Estimates, from a fitted model

# ML-estimated band gap energy [electron-volts]; ML-estimated bulk modulus [GPa]
Ga0.5904Fe0.0246Cu0.65Ge0.375S2 2.2, 62
Cd2.4SnHg0.6S5 2.0, 48
AlAuF4 3.8, 71
Al2Sr2S5 (No. 61) 4.3, 45
Co7InBr5O6 (No. 2) 2.7, 39
Cs0.9K0.1SiBiS4 (No. 14) 2.1, 19
MnMgLa2O6 2.3, 150
K3Ta3B1.85La0.15O12 4.2, 140
Y0.2Sc0.8BiO3 3.1, 100
Rb2Zn0.75Cu0.25Br2Cl2 2.7, 15
Cu1.41Ag0.59ZnSnSe4 1.0, 57
Li0.2Ag0.8YbO2 3.3, 120
ErAsO4 5.8, 140
Ga2CuS3.4Te0.1 2.3, 71
GaAs0.38P0.62 2.1, 80
Ce3Ba3P4S19 2.8, 36
HoTe0.9S0.1ClO3 4.2, 49
ZrS1.21Se0.79 1.5, 38
NiLi2P2Se5 1.1, 30
AlLa2KSe5 2.5, 39
Ce2ZnCdIn2S8 2.4, 58
Li2BaGeTe4 1.2, 26
Gd1.2Pr0.8AlNbO7 4.1, 150
SnAgCsSe3 1.7, 17
NaK2H4S2NO8 6.5, 28
Pnma CdLu2Te4 1.2, 45
Na1.84K0.16Ti2As2O 0.40, 56
PbV2TiO8 2.3, 74
ZnAg2SiTe4 1.6, 43
Al2Li2SiS6 4.4, 36
TaCu3O4 1.9, 110
Cs2Mo0.97Cr0.03Cl6 1.7, 13